Rough figures, taken from calculations and perturbed at random

{"compound": "wurtzite GaN", "system": "Zn_Ga-Ga_i pair", "method": "approximate HSE06", "remark": "Zn_Ga–Ga_i(0) has rearranged away from the named sites", "binding energy (positive if they attract) (Zn_Ga(-1) + Ga_i(+1) → Zn_Ga–Ga_i(0)) [eV]": 1.4}
{"compound": "diamond cubic Si", "system": "nearest-neighbour configuration of Ga on the Si sublattice and the P-on-Si substitution", "method": "approximate HSE06", "complex binding energy with E_F at the conduction band's bottom [eV]": 0.76}